Read every value below as a machine-learned estimate of what the stated method would give, not as a calculation or measurement. Some random noise has been added.

Our ML-estimated HSE06 estimate of the stepwise interstitial binding energy for the defect in Si (Fd-3m) made by adding one Mn atom in an interstitial position to a vacancy with three Be on neighbouring lattice sites (remark: all defects neutral) is 2.3 eV.
The ML-estimated HSE06 prediction for the pairwise binding energy of SiGe, ordered as zinc blende (the real alloy is random) with an interstitial B atom sitting right next to interstitial Ta (remark: all defects neutral) is 1.8 eV.
Property: pair binding energy (neutral charge states, negative if unbound); system: Ge (Fd-3m) containing a single F interstitial and the Pt interstitial as nearest neighbours; ML-estimated HSE06 value: 1.23 eV.
Checked the ML-estimated HSE06 incremental interstitial binding energy for a single Hf interstitial held at the Si4V cluster in germanium (remark: all defects neutral) and got 3.5 eV.
ML-estimated HSE06 | a single P atom replacing Ge directly beside substitutional Sr on the Ge site in SiGe, ordered as zinc blende (the real alloy is random) | defect binding energy (pair and separate parts all uncharged, positive means bound) | 1.32 eV
ML-estimated HSE06 predicts the pairing energy (isolated neutral defects minus neutral pair, positive if bound) for the Pt_i defect and substitutional W on neighbouring sites in Ge (Fd-3m) to be about 1.1 eV.
For Cu substituting for Ge and one H atom in an interstitial position side by side in SiGe, ordered as zinc blende (the real alloy is random) (remark: all defects neutral), the defect-defect binding energy expected from ML-estimated HSE06 is 1.7 eV.
Checked the ML-estimated HSE06 neutral-pair binding energy for Si with the Co interstitial sitting right next to the Zr_Si substitutional defect and got 1.54 eV.
The table lists the ML-estimated HSE06 trapping energy (energy released when the neutral cluster binds one more neutral interstitial) for an extra Sc atom between lattice sites added to the ZnV complex in Si (Fd-3m) as 3.6 eV.
